Properties predicted by machine learning for materials that may not exist (not simulated directly):

| formula | space group | system | method | remark | result |
|---|---|---|---|---|---|
| trigonal Ag1 Cs3 F9 Zn2 | P-3m1, trigonal | - | ML-HSE06 | - | estimated band-gap energy 0.15 eV |
| monoclinic Au3 P4 Sc2 (001) | P2_1/c, monoclinic | - | ML-RPBE | - | CH3 adsorption energy (RPBE) 0.61 eV |
| Sr2SnSe3 | Cc | Sr migration by the vacancy mechanism, charge: 1, path: the easiest | ML-r2SCAN+rVV10 on a learned potential's paths | - | migration barrier 0.98 eV |
| Y6InS5 | C2/m | neutral In vacancy, In-rich | ML-r2SCAN+rVV10 | - | E_f 1.81 eV |
| YAl5Zn2PN9 | I-4 | N vacancy | ML-DD-RSH-CAM | further charges may be stable | (+/0) donor level above the valence band 3.80 eV |
| Fr2TiPbSe2Cl2O8 | I4mm | neutral O vacancy, O-rich | ML-r2SCAN | - | E_f 2.35 eV |
| tetragonal Ag1 Al2 Na1 O4 | I-4, tetragonal | - | ML-r2SCAN | - | bulk elastic modulus 110 GPa |
| a-Hf34Sn4Te62 | - | - | ML-r2SCAN+rVV10 | a learned potential made the glass | formation energy -0.65 eV per atom |
| triclinic O11 V2 W3 | P-1, triclinic | - | ML-r2SCAN+U | - | m_e* 3.3 m_e |
| Sr5Ti5O13 | P-1 | - | ML-PBEsol | - | estimated band-gap energy 0.00 eV |
| tetragonal F1 S1 Tb1 | P4/nmm, tetragonal | hafnium-on-terbium substitution (Hf_Tb) | ML-DD-RSH-CAM | further charges may be stable; 4f levels left out | (0/−) acceptor level above the valence band 3.05 eV |
| trigonal Br3 Cl6 Cs3 Er2 (0001) | P-3m1, trigonal | from the bulk band edges | ML-r2SCAN+rVV10 | 4f levels left out | ionization energy 6.87 eV |
| hexagonal Ru(0001) deposited on tetragonal CuAlSe2(101) | - | - | ML-r2SCAN+rVV10 with HSE06 band edges | this method failed a lab check | n-type Schottky barrier 1.14 eV |
| amorphous 73.2GeO2·22Al2O3·4.9MgO | - | - | ML-r2SCAN | a learned potential made the glass | static relative permittivity ε_r 7.7 |
| orthorhombic O5 Se2 Zn1 | Pbcn, orthorhombic | carbon-on-oxygen substitution (C_O) | ML-DD-RSH-CAM | further charges may be stable | (0/−) acceptor level above the valence band 3.40 eV |
| Zn2SiO4-IV | - | magnesium-on-silicon substitution (Mg_Si) | an ML model of the study of a defect (r2SCAN, against HSE06's band edges) | further charges may be stable | energy of formation of the defect with the Fermi energy at the gap centre, in the growth limit that favours it 3.86 eV |
| amorphous La80Lu12Si8 oxide | - | - | ML-r2SCAN | a learned potential made the glass | static relative permittivity ε_r 23.6 |
| Al4Zn2Ge5O18 | P4322 | Ge vacancy | ML-HSE06 | further charges may be stable | (0/−) acceptor level above the valence band 2.08 eV |
| cubic Al1 Pt1 (211) | Pm-3m, cubic | - | ML-r2SCAN | - | E_vac − E_F 4.65 eV |
| Al0.0625Ga0.9375As0.5Sb0.5/In0.75Al0.25As on GaAs(001) | - | - | ML-HSE06 + SOC | this method failed a lab check | CBM of In0.75Al0.25As relative to Al0.0625Ga0.9375As0.5Sb0.5 -0.46 eV |
| Re(0001) on IrO2(101) | - | - | ML-r2SCAN+rVV10 | this method failed a lab check | work of separation (WoS) 3.73 J m-2 |
| crystalline Hf3MoN4/a-ZrO2 interface, with 7 O/nm² at the interface | - | - | ML-r2SCAN | a learned potential made the glass; this method failed a lab check | effective gate work function φ_m,eff 4.45 eV |
| monoclinic NiCrN4·H2N | C2/c, monoclinic | - | ML-r2SCAN+U | - | m_e* 2.54 m_e |
| orthorhombic Ag1 Mo7 | Immm, orthorhombic | neutral missing silver atom (v_Ag), Ag-rich limit | ML-r2SCAN | - | E_f 1.37 eV |
| C15 NdMg2(111) deposited on h-YInO3(11-20) | - | - | ML-r2SCAN+rVV10 with HSE06 band edges | this method failed a lab check; 4f levels left out | n-type Schottky barrier -0.05 eV |
| hexagonal Ba1 Pt5 | P6/mmm, hexagonal | interstitial platinum (Pt_i) diffusion, path: the easiest | ML-r2SCAN on a learned potential's paths | - | migration barrier 1.45 eV |
| tetragonal Al4 Ge7 Hf1 Te20 | P4_2nm, tetragonal | - | ML-r2SCAN | - | estimated band-gap energy 0.46 eV |
| tetragonal Mo1 Rh4 Zn3 | P4/mmm, tetragonal | - | ML-r2SCAN | - | shear elastic modulus 83 GPa |
| tetragonal B1 Ga2 Ir6 | I4/m, tetragonal | iridium vacancy (v_Ir) diffusion, path: the easiest | ML-r2SCAN on a learned potential's paths | - | migration barrier 2.47 eV |
| MgNi4Zn8 | I4/mmm | - | ML-r2SCAN | - | estimated band-gap energy 0.00 eV |
| interface of In0.5Ga0.5As0.9375Sb0.0625 with Zn0.6875Cd0.3125Se0.25Te0.75 on a (110) InP substrate | - | - | ML-HSE06 + SOC | this method failed a lab check | VBM of In0.5Ga0.5As0.9375Sb0.0625 relative to Zn0.6875Cd0.3125Se0.25Te0.75 0.12 eV |
| orthorhombic N3 Ta1 Tm2 (100) | Immm, orthorhombic | - | ML-r2SCAN | - | E_vac − E_F 2.10 eV |